Properties predicted by machine learning for materials that may not exist (not first-principles results).

[ML-r2SCAN with HSE06 band edges] TiGa3 contact to Si(111) (remark: this method failed a lab check): n-SBH = 0.45 eV